Estimated by a model fitted to DFT

formula, case, method, remark, (3+/4+) defect level above the top of the valence band [eV]
wurtzite gallium(III) nitride, carbon incorporated on the gallium sublattice complexed with silicon incorporated on the nitrogen sublattice, ML-predicted HSE06, shallow levels aren't counted, 0.53